Estimates, from a fitted model

Columns: ML-estimated formation enthalpy [eV per atom]; ML-estimated bulk modulus K [GPa]; ML-estimated thermal conductivity κ [W/(m K)]; ML-estimated volume per atom [Å³ per atom]
HoAgF4: -3.27, 88, 1.4, 13.86
KHgCl3: -1.40, 20.9, 0.51, 28.2
YBrO: -3.31, 42.9, 3.9, 20.2
Tl(AgTe)2: -0.16, 32.6, 4.9, 27.3
MnCr6O10: -2.36, 221, 8, 10.15
LuIr3 (R-3m): -0.60, 227, 14, 16.57
VGaAu2: -0.16, 144, 13, 15.74
Sb4Au12O13: -0.52, 54, 1.1, 15.98